Estimates for ideal, clean interfaces

1. perovskite CaSnO3(001) on top of hexagonal MoS2(0001): estimated r²SCAN+rVV10 interface separation energy 0.4 J m⁻²
2. P42/mnm Ti2N(111) on R-3m PtTe(0001): estimated r²SCAN+rVV10 interface separation energy 2.23 J m⁻²
3. hexagonal MgTe(10-10) on top of hexagonal MoSe2(0001): estimated r²SCAN+rVV10 interface separation energy 0.25 J m⁻²
4. tetragonal AgYTe2(001) on top of λ-LaBO3(101): estimated r²SCAN+rVV10 interface separation energy 0.98 J m⁻²
5. F-43m AlSb(110) on Ama2 Sr2GeSe4(010): estimated r²SCAN+rVV10 interface separation energy 0.81 J m⁻²
6. orthorhombic Pd3B(001) on top of cubic TiW(110) [bcc (110)]: estimated r²SCAN+rVV10 interface separation energy 4.38 J m⁻²
7. orthorhombic YSi(111) on top of trirutile ZnSb2O6(101): estimated r²SCAN+rVV10 (remark: this method failed a lab check: work of separation) interface separation energy 3.12 J m⁻²
8. delafossite PtCoO2(0001) on top of cubic HfRu(111): estimated r²SCAN+rVV10 interface separation energy 5.63 J m⁻²
9. Fd-3m Fe3O4(110) on R-3m Ba3Nb2O8(01-12): estimated r²SCAN+rVV10 (remark: this method failed a lab check: work of separation) interface separation energy 1.27 J m⁻²
10. Pm-3m YbPd(110) on P63/mmc WSe2(0001): estimated r²SCAN+rVV10 (remark: this method failed a lab check: work of separation) interface separation energy 1.01 J m⁻²
11. 1T-PdTe2(0001) on top of cubic MgAu(111): estimated r²SCAN+rVV10 interface separation energy 1.26 J m⁻²
12. tetragonal Pd4S(001) on top of tetragonal Ir3Si(001): estimated r²SCAN+rVV10 interface separation energy 4.43 J m⁻²
13. tetragonal Ti5Si4(001) on top of hexagonal WN(0001): estimated r²SCAN+rVV10 interface separation energy 4.87 J m⁻²
14. Fm-3m ZrB12(111) on P42/mnm TiO2(101): estimated r²SCAN+rVV10 (remark: this method failed a lab check: work of separation) interface separation energy 2.49 J m⁻²
15. cubic Ca(100) on top of orthorhombic ThS2(100): estimated r²SCAN+rVV10 (remark: this method failed a lab check: work of separation) interface separation energy 1.69 J m⁻²
16. P63/mmc Ta3AlC2(0001) on Cmcm ZrSi(111): estimated r²SCAN+rVV10 interface separation energy 4.35 J m⁻²